Throughout this document, values are a machine-learned model's estimates of what the named functional would produce, not calculations or measurements. Some random noise has been added.

ML-r²SCAN puts the interfacial work of separation for a layer of CuZn(110) on a substrate of Ni₂B(101) with 9.4 magnesium atoms per square nanometre sandwiched between them (remark: not checked against measurements) at about 2.0 J/m^2.
The value we adopt for the ML-r2SCAN+rVV10 relaxed film-substrate work of separation of Pt(001) in contact with baddeleyite-type HfO₂(1̄11) across an interface containing hydrogen impurities at 1.2e15 cm⁻² (remark: this method failed a lab check: a work of adhesion's change between two substrates) is 0.64 J/m^2.
We consider Sb(0001)/AlN(112̄0) with boron at an areal density of 2.8 nm^-2 between film and substrate (remark: this method failed its lab check), for which the ML-r2SCAN+rVV10 relaxed interfacial work of separation is about 0.73 J/m^2.
Evaluating the relaxed work of separation (impurity left on the energetically preferred surface) for Y₂O₃(110) covered first with chromium at a dose of 5.1e14 cm^-2 and then with Ir(001) (remark: not checked against measurements) with ML-r²SCAN gives 2.29 J/m^2.
The ML-r2SCAN+rVV10 number for the interfacial work of separation of the Au(001)/IrO₂(110) interface after the addition of 1.11 ML of magnesium (remark: this method has passed no lab check, and failed one on pairs that react) is 3.3 J/m^2.
The ML-r2SCAN+rVV10 prediction for the work of separation (relaxed separated slabs minus the joined interface, per unit area, with the impurity on its preferred side) of Mo(110) deposited over 2.1 hydrogen atoms per square nanometre on baddeleyite-type HfO₂(111) (remark: this method failed a lab check: a work of adhesion's change between two substrates) is 1.5 J/m^2.
In ML-r2SCAN+rVV10, the relaxed work of adhesion associated with a film of Cu(001) on TiSi-terminated Ti₅Si₃(0001) with hydrogen at an areal density of 5.2 nm^-2 at the interface (remark: this method has passed no lab check, and failed one on pairs that react) is 2.38 J/m^2.
Modelling Ta(110) on BaO(110) with 0.82 ML of magnesium trapped beneath the film (remark: this method failed a lab check: a work of adhesion's change between two substrates) with ML-r2SCAN+rVV10, one finds that the interfacial work of separation is 1.3 J/m^2.
Note that the ML-r²SCAN relaxed separation work (lower of the values for leaving the impurity on the film or on the substrate) for a film of W(110) on WSi₂(101) with 2.5e14 atoms/cm² of carbon at the interface (remark: not checked against measurements) is about 3.6 J/m^2.
This section concerns OsO₂(101) covered first with 10.2 atoms of boron per square nanometre and then with Ag(111) (remark: not checked against measurements), whose interfacial work of separation in ML-r²SCAN is 0.5 J/m^2.
Result for the CoAl(110)/tungsten carbide-type TaN(101̄0) interface after the addition of 1.2e15 carbon atoms per square centimetre (remark: not checked against measurements), ML-r²SCAN level, work of separation: 0.44 J/m^2.
The short answer is that the ML-r2SCAN+rVV10 film-substrate work of separation (including relaxation, with the impurity remaining on the surface where it is more stable) for Nb-terminated NbB₂(0001) covered first with titanium at 8.0 atoms per nm² and then with Au(111) (remark: this method has passed no lab check, and failed one on pairs that react) is 4.4 J/m^2.
Applied to Ag(111) on Sr₂TiO₄(001) with 1.00 ML of chromium between them (remark: this method failed a lab check: a work of adhesion's change between two substrates), ML-r2SCAN+rVV10 gives the work of adhesion (energy per area to part the interface into relaxed surfaces, leaving the impurity where the energy is lower) as 1.5 J/m^2.
The table lists the ML-r2SCAN+rVV10 relaxed separation work for the Cu(001)/corundum-type Al₂O₃(112̄0) interface after the addition of chlorine impurities at 2.8e14 cm⁻² (remark: this method failed a lab check: a work of adhesion's change between two substrates) as 0.66 J/m^2.
For the Pd(001)/NbN(001) boundary decorated with carbon at an areal density of 4.1 nm^-2 (remark: this method has passed no lab check, and failed one on pairs that react), we find the ML-r2SCAN+rVV10 impurity-modified work of separation to be 1.9 J/m^2.
For a system consisting of a film of Sn(100) on PtSi(111) with sulfur at a dose of 5.3e14 cm^-2 at the interface (remark: not checked against measurements), the ML-r²SCAN relaxed work of adhesion is 0.8 J/m^2.
ML-r²SCAN predicts the relaxed work of separation for the W(110)/LaAlO₃(112̄0) interface after the addition of chlorine at a coverage of 2/3 ML (remark: not checked against measurements) to be 0.1 J/m^2.
The relaxed separation energy per unit area obtained with ML-r2SCAN+rVV10 for the Pd(001)/SnO₂(101) stack with an amount of boron equivalent to 0.55 ML between the layers (remark: this method failed a lab check: a work of adhesion's change between two substrates) is 1.99 J/m^2.
